# Predictions of a model fitted to DFT for possibly hypothetical materials

Formula  Symmetry  System  Functional  Remark  Result
PtSe₂(0001) [P3̄m1]/K₂O(111) [Fm3̄m]  -  -  ML-r2SCAN+rVV10 with HSE06 band edges  this method failed a lab check  electron barrier 2.56 eV
monoclinic YAg₃Sc₂Te₆  C2/m  point defect Sc_Y  ML-r2SCAN+rVV10 with HSE06 band edges  further charges may be stable  transition level above valence band (0/-1) 1.06 eV
Cs5SnP3  Pnma  (001) surface  ML-DFT-r2SCAN  -  ionization potential 1.88 eV
tetragonal Ta₂Ru₃Sn  P4/mmm  -  ML-DFT-r2SCAN  -  plasma frequency 3.99 eV
rhombohedral Sr₃Bi₂Te₆  R3̄m  (0001) facet, from the bulk band edges  ML-DFT-HSE06  -  ionization potential 5.65 eV
a-Ta₁₇.₈Sr₉.₇Si₃Zr₃O₆₆.₄  -  -  ML-r2SCAN with HSE06's shift  a learned potential made the glass; this method failed a lab check  predicted Tauc gap 5.00 eV
Mg3Ti4N7  C2/m  -  ML-r2SCANh  -  formation energy -1.64 eV/atom
RbTlMnCl4  P42/mmc  -  ML-r2SCAN+U+rVV10  -  electron effective mass 0.97 m_e
Sr6SbP3  P21/m  -  ML-r2SCAN+rVV10  -  hole mass 1.02 m_e
HfO₂(010) [Pbca] with a HgF₂(100) [Fm3̄m] overlayer  -  -  ML-r2SCAN+rVV10 with HSE06 band edges  -  valence offset (film less substrate) -0.43 eV
monoclinic Ca₂Y₄Cu₃Bi₄As₉Au₈  Cm  -  ML-DFT-r2SCAN  -  plasma frequency 2.13 eV
rhombohedral Nd₂Fe₄Al₁₃  R3m  neutral point defect V_Al, Al-rich conditions  ML-DFT-r2SCAN  -  formation energy 1.38 eV